A fitted model's guesses for real and hypothetical materials (not simulated directly).

Cu2MnCr3S8 in Pmna was studied in ML-r²SCAN, where its estimated energy band gap equals 0.00 eV. Within ML-r2SCAN+rVV10, MgCd2Se2S(100) surface in Cmc2_1 is found to have a surface energy σ of 0.47 J/m². YHf2CN in P-31m was studied in ML-PBEsol + spin-orbit coupling, where its electron-phonon resistivity at 300 K equals 31.1 μΩ cm. the a-SiO2/a-HfO2 interface with Ba–Bi oxide interlayer (cation ratio 50:50) was studied in ML-r²SCAN (remark: a learned potential made the glass; this method failed a lab check; the HfO2 is largely crystalline), where its threshold voltage shift equals -1.160 V. Within ML-r²SCAN, Sc6RhAl3 in P2_1/m is found to have a free-carrier plasma frequency of 1.70 eV. Within ML-r²SCAN, MgNiSn in P-1 is found to have a free-carrier plasma frequency of 4.08 eV. Li2CdSnSe4(010) surface in Pna2_1 was studied in ML-r2SCAN+rVV10, where its ionization potential equals 6.15 eV. Within ML-r2SCAN+rVV10, amorphous Nb38Hf27Sn21Ti14 oxide (remark: a learned potential made the glass) is found to have a gravimetric density of 6.07 g cm⁻³. Within ML-r2SCAN+U+rVV10, CoSb(PO4)2 in P4/mmm is found to have a bulk elastic modulus of 101 GPa. an In0.8125Al0.1875As0.625P0.375/In0.5Al0.375Ga0.125As heterostructure (substrate: InP(001)) was studied in ML-HSE06 + spin-orbit coupling (remark: this method failed a lab check), where its conduction band lineup (In0.5Al0.375Ga0.125As measured from In0.8125Al0.1875As0.625P0.375) equals 0.11 eV. a cubic NiAl(110)/orthorhombic TlI(010) stack was studied in ML-r2SCAN+rVV10 (remark: this method failed a lab check), where its work of separation per unit area equals 0.46 J/m². YbVO4(001) surface in I4_1/amd was studied in ML-r2SCAN+rVV10, where its ionization potential equals 7.43 eV. Cs3Hf12N16(11-21) surface in P-6 was studied in ML-RPBE, where its DFT (RPBE) adsorption energy for H* equals -0.59 eV. KNaEuTaO5 in P4/nmm was studied in ML-r2SCAN and HSE06, where its high-frequency relative permittivity equals 3.20. Within ML-r²SCAN, a MoRh3 contact on N-terminated diamond(100) is found to have an interfacial energy of 3.90 J/m². TiFeO4 in C2/m was studied in ML-HSE06, where its high-frequency relative permittivity equals 6.23. Within an ML model of a dielectric-dependent hybrid + spin-orbit coupling, a KTaO3/Sr0.5Ca0.5ZrO3 heterostructure (substrate: LaScO3(001)) (remark: this method failed a lab check) is found to have a conduction band lineup (Sr0.5Ca0.5ZrO3 measured from KTaO3) of 1.92 eV. Within ML-HSE06 + spin-orbit coupling, Al0.375Ga0.625As/In0.375Al0.125Ga0.5P on AlAs(001) (remark: this method failed a lab check) is found to have a valence band lineup (Al0.375Ga0.625As measured from In0.375Al0.125Ga0.5P) of 0.29 eV. CrSn4Se8 in R-3m was studied in ML-r2SCAN+rVV10, where its bulk elastic modulus equals 39.4 GPa. Within ML-r2SCAN+rVV10, a tetragonal BaO2(001)/cubic NaCl(100) stack (remark: this method failed a lab check) is found to have a work of separation per unit area of 0.35 J/m². fluorite-type PtIn2(110)/orthorhombic Rb2Se3(010) was studied in ML-r2SCAN+rVV10 with HSE06 band edges (remark: this method failed a lab check), where its Schottky barrier Φ_n equals 0.32 eV. Within ML-r2SCAN+rVV10, a C15 HfMo2(100)/orthorhombic Y3TaO7(010) stack, lattice match 2 (remark: this method failed a lab check) is found to have a work of separation per unit area of 2.14 J/m². Mg substituting for Ga (MgGa) in ScAl3Ga3BiS12 in P1 was studied in ML-DD-RSH-CAM (remark: further charges may be stable), where its (−/0) charge transition level above the VBM equals 0.88 eV. a Pd(111) coating on CaZrO3(001) was studied in ML-r2SCAN+rVV10 with HSE06 band edges, where its Schottky barrier Φ_n equals 2.52 eV.